Estimates, from a fitted model

For each compound: ML-estimated band gap [eV]; ML-estimated linear thermal expansivity [10⁻⁶/K]; ML-estimated electronic dielectric constant
Ba4Ti3O10 (#139): 3.3 11.3 4.9
CoTe4I2N4: 1.6 24.1 7.4
NaIn3O5: 3.3 13.7 3.9
NaInMo2O6: 1.2 9.7 5.5
S13Zn5: 2.5 14.7 6.2
P5Pb3Te10: 0.62 18.9 37
Sr3Bi(PSe4)3: 1.9 15.6 6.5
K2BaO2: 3.8 21.7 3.2
Hf0.3Zr0.7S2: 1.7 12.9 7.5
Y2Hg3AsIO7: 2.8 14.2 4.7
Ba0.32Sr1.68ZnWO6: 3.6 11.1 4.2
Sr3Bi4S9: 1.1 16.6 11
Ba2SiSe4 (#4): 3.0 16.9 5.3
LiFe3Mo5O16: 1.3 8.5 5.1
SrNiSeO: 0.9 15.0 6.4
InSb0.47As0.53: 0.13 4.7 13
Ga0.17Sn0.83O2: 3.8 4.8 3.9
PNbO: 1.0 7.2 12
TlBr0.96Cl0.04: 2.8 35.0 5.4
La4InAsS9: 2.3 12.4 6.4
SnTe0.99Cl0.01: 0.24 19.2 45
Rb0.96K0.04SbSe2: 1.6 29.5 6.5
CdBr1.96F0.04: 4.7 26.0 3.8
Cd0.3Co0.7S: 1.4 8.6 8